Calculated results with some random noise added

[approximate HSE06] HfZrO4 (space group Pc), nearest-neighbor pair of substitutional La on the Zr sublattice and La on the Hf site, an ordered alloy: energy gain upon La_Hf(0) + La_Zr(0) → La_Hf–La_Zr(0) = 1.14 eV